Machine-learning estimates, not calculations

Within estimated r²SCAN+rVV10, LaCd(110)/ditantalum boride (001) is found to have a work per unit area to separate the interface into two free surfaces of 2.68 J/m2.
Within estimated r²SCAN+rVV10, Fddd TiSi2(111) on Im-3m W(100) is found to have a work per unit area to separate the interface into two free surfaces of 4.99 J/m2.
Within estimated r²SCAN+rVV10, barium bromide (001)/Ag2BaGeS4(110) is found to have a work per unit area to separate the interface into two free surfaces of 0.53 J/m2.
zinc metavanadate (001)/silver thioarsenate (010) was studied in estimated r²SCAN+rVV10, where its work per unit area to separate the interface into two free surfaces equals 0.4 J/m2.
Within estimated r²SCAN+rVV10, I4/mmm TiH2(101) on I4/mcm Mo5Ge3(101) is found to have a work per unit area to separate the interface into two free surfaces of 2.92 J/m2.
manganese phosphorus trisulfide (001)/gold(I) iodide (001) was studied in estimated r²SCAN+rVV10, where its work per unit area to separate the interface into two free surfaces equals 0.22 J/m2.
Im-3m Cs(110) on Im-3m Ta(110) was studied in estimated r²SCAN+rVV10, where its work per unit area to separate the interface into two free surfaces equals 0.78 J/m2.
Within estimated r²SCAN+rVV10, HgCdTe2(100) [zincblende (110)]/bismuth oxyselenide (101) is found to have a work per unit area to separate the interface into two free surfaces of 0.3 J/m2.
molybdenum disilicide (001)/zinc fluoride (110) was studied in estimated r²SCAN+rVV10 (remark: this method failed a lab check: work of separation), where its work per unit area to separate the interface into two free surfaces equals 1.57 J/m2.
PtAl(100)/K2PtS2(001) was studied in estimated r²SCAN+rVV10 (remark: this method failed a lab check: work of separation), where its work per unit area to separate the interface into two free surfaces equals 0.47 J/m2.
Nb2Se3(10-1)/tetragonal barium titanate (110) was studied in estimated r²SCAN+rVV10 (remark: this method failed a lab check: work of separation), where its work per unit area to separate the interface into two free surfaces equals 0.7 J/m2.
silver(111)/copper germanium telluride (101) was studied in estimated r²SCAN+rVV10, where its work per unit area to separate the interface into two free surfaces equals 1.16 J/m2.
Within estimated r²SCAN+rVV10, molybdenum mononitride (10-11)/silver(100) is found to have a work per unit area to separate the interface into two free surfaces of 2.02 J/m2.
Sr2Nb5O9(001)/tetragonal yttrium disilicide (001) was studied in estimated r²SCAN+rVV10, where its work per unit area to separate the interface into two free surfaces equals 1.54 J/m2.
niobium diselenide (0001)/SrSn(010) was studied in estimated r²SCAN+rVV10, where its work per unit area to separate the interface into two free surfaces equals 1.24 J/m2.
a chromium(110) coating on Mn5Si3-structured pentatitanium trisilicide (10−10) was studied in estimated r²SCAN+rVV10 (remark: this method has passed no lab check, and failed one on pairs that react), where its reversible work per unit area to separate the interface into two free surfaces equals 4.51 J/m2.
a gold(111) coating on rutile-structured magnesium fluoride (100) was studied in estimated r²SCAN+rVV10 (remark: this method failed a lab check: a work of adhesion's change between two substrates), where its reversible work per unit area to separate the interface into two free surfaces equals 0.36 J/m2.
Within estimated r²SCAN+rVV10, Co2MnAl(111)/Sm2O2Te(101) (remark: this method failed a lab check: work of separation) is found to have a work per unit area to separate the interface into two free surfaces of 2.12 J/m2.
Within estimated r²SCAN+rVV10, P42/mnm MoO2(101) on I4/mcm Nb5Ge3(101) is found to have a work per unit area to separate the interface into two free surfaces of 3.38 J/m2.
P63/mmc Nb2AlC(0001) on Fd-3m Ge(111) was studied in estimated r²SCAN+rVV10 (remark: this method failed a lab check: work of separation), where its work per unit area to separate the interface into two free surfaces equals 3.28 J/m2.
scandium dodecaboride (110)/lead fluoride (110) was studied in estimated r²SCAN+rVV10 (remark: this method failed a lab check: work of separation), where its work per unit area to separate the interface into two free surfaces equals 1.43 J/m2.
a lithium(110) coating on rhombohedral perovskite-structured lanthanum aluminate (11−20) was studied in estimated r²SCAN+rVV10 (remark: this method failed a lab check: a work of adhesion's change between two substrates), where its reversible work per unit area to separate the interface into two free surfaces equals 1.31 J/m2.
Within estimated r²SCAN+rVV10, dinickel boride (101)/BaMoO3(100) is found to have a work per unit area to separate the interface into two free surfaces of 2.33 J/m2.
Within estimated r²SCAN+rVV10, NbAu2(10-10)/LaRu2(100) is found to have a work per unit area to separate the interface into two free surfaces of 4.21 J/m2.